# Values estimated by a neural network for possibly hypothetical materials

melt-quenched amorphous Y26Al23Sb16Se35 (at.%); ML-r²SCAN+rVV10 (remark: a learned potential made the glass); elastic modulus (E): 55 GPa
melt-quenched amorphous Ni38Si33P29 (at.%); ML-r2SCAN (remark: a learned potential made the glass; the modulus is about 15% above a fully relaxed glass's); elastic modulus (E): 119 GPa
amorphous Si25Ge14S55Te6; ML-r²SCAN+rVV10 (remark: a learned potential made the glass); elastic modulus (E): 15.8 GPa
amorphous Si19As25S31Se25; ML-r²SCAN+rVV10 (remark: a learned potential made the glass); elastic modulus (E): 13.6 GPa